# ML estimates for possibly hypothetical materials (not simulated directly)

## CsCuH2 (Fddd)
ML-DFT-r2SCAN results
effective mass of holes: 1.40 m_0

## ZnCo2Sn2C2 (Pbcm)
ML-DFT-r2SCAN results
estimated VBM–CBM gap: 0.00 eV

## amorphous Tb0.7Ti0.3ON0.43/4H-SiC interface
ML-r²SCAN with hybrid band edges results
remark: a learned potential made the glass; this method failed a lab check; 4f levels left out
electron barrier height: -0.26 eV

## Zr23.3Y12O64.7 glass
ML-r²SCAN with HSE06's shift results
remark: a learned potential made the glass; this method failed a lab check
estimated Tauc gap energy ET: 5.19 eV

## Ag2AlMnF9 (01-12) surface (R3c), from the bulk band edges
ML-DFT-HSE06 results
valence band maximum below the vacuum level: 8.79 eV

## Cd2Ba2As2S (P2_1)
ML-r²SCAN+rVV10 results
bulk modulus K: 46.2 GPa

## In2Ce2Ba4O11 (Pm)
ML-DFT-r2SCAN results
isotope-pure κph at T = 300 K, averaged over directions (BTE, r2SCAN): 1.64 W/mK

## B27.2La7.6Sc5.2O60 glass
ML-r²SCAN with HSE06's shift results
remark: a learned potential made the glass; this method failed a lab check
estimated Tauc gap energy ET: 6.47 eV

## PtNi7 (331) surface (Fm-3m)
ML-DFT-r2SCAN results
surface energy γ: 2.34 J/m2

## amorphous B2Be2O5 on monolayer MoS2
ML-r²SCAN with hybrid band edges results
remark: a learned potential made the glass; this method failed a lab check
electron barrier height: 3.56 eV

## Ti3Zr3TmCa6N13 (P2/m)
ML-DFT-r2SCAN results
effective mass of holes: 0.56 m_0

## Zn22.7In21.8O55.5 glass
ML-DFT-r2SCAN results
remark: a learned potential made the glass
static dielectric constant: 14.6

## crystalline IrV electrode on amorphous HfSiO4
ML-DFT-r2SCAN results
remark: a learned potential made the glass
unrelaxed W_sep: 2.27 J/m2

## CsVF4·2H2O (C2/c)
ML-r²SCAN+U and HSE06 results
static dielectric constant κ: 6.09

## SrCaPd (P21/m), Sr and Pd on each other's sites, charge: 0
ML-DFT-r2SCAN results
energy required to interchange two atoms on nearby lattice sites: 2.59 eV

## FeNbB3 (Cmcm), (131) surface
ML-DFT-r2SCAN results
electron work function: 4.62 eV

## Sn2PdMgSr (100) surface (P4/nmm)
ML-DFT-r2SCAN results
electron work function: 3.85 eV

## TaPtCrO6 (P4_2nm)
ML-r²SCAN+U results
estimated VBM–CBM gap: 1.52 eV

## OsSn4Mg2O12 (R3m)
ML-r²SCAN+U results
enthalpy of formation: -1.96 eV atom⁻¹

## Ru2ThAs2 (201) surface (Pnma)
ML-RPBE results
H adsorption energy (RPBE): -0.65 eV

## K4S3Mo3O20 (P2_1/m)
ML-r²SCAN+U+rVV10 results
estimated VBM–CBM gap: 3.24 eV

## AlGa3N4(010) [wurtzite (11-20)]/PdS2(001) stack
ML-r²SCAN+rVV10 with HSE06 band edges results
barrier height for holes going from AlGa3N4 to PdS2: -1.00 eV

## Al2CF2 (P-3m1), N_C, under the most favorable growth conditions for the defect
ML-r²SCAN+rVV10 with HSE06 band edges results
remark: further charges may be stable
formation energy with the Fermi level at midgap: -0.04 eV

## Zn6Bi2Sb3P9Rh4 (P4mm), P_Bi–Bi_P double antisite, charge: 0
ML-r²SCAN+rVV10 results
energy required to interchange two atoms on nearby lattice sites: 0.75 eV

## TiN(001)/thortveitite-structured Sc2Si2O7(111) interface
ML-r²SCAN+rVV10 results
remark: this method failed a lab check
ideal work of separation (W_sep): 1.02 J/m2

## Zn29.3Si8.6Sn5.2O56.9 glass
ML-r²SCAN+rVV10 results
remark: a learned potential made the glass
E_form: -1.95 eV atom⁻¹

## Sr2NpHfS6 (P21/c), S on Hf's site, in the growth that favours it most
ML-r²SCAN with HSE06 band edges results
remark: further charges may be stable
formation energy with the Fermi level at midgap: 2.28 eV

## amorphous Sb26Te35Se39
ML-r²SCAN+D3 results
remark: a learned potential made the glass
E_form: -0.05 eV atom⁻¹

## Ga2InAlB2Sb6 (Imm2)
ML-r²SCAN and r²SCAN+rVV10 results
high-frequency dielectric constant ε∞: 14.3

## Ag2GeO3 (Imm2), Ag_Ge–Ge_Ag double antisite, charge: 0
ML-DFT-r2SCAN results
energy required to interchange two atoms on nearby lattice sites: 3.19 eV

## Sn2Zn2SbP3 (P222_1)
ML-r²SCAN and r²SCAN+rVV10 results
static dielectric constant κ: 14.5

## Mo8Zr7HfO32 (I-42m)
ML-PBEsol+U, on the structure from r²SCAN+U results
high-frequency dielectric constant ε∞: 7.06